Calculated results with some random noise added

monoclinic HfO₂, Ba-vacancy pair (Ba(Hf)–V(O)) | approximate HSE | (0/1-) CTL above the VBM 4.8 eV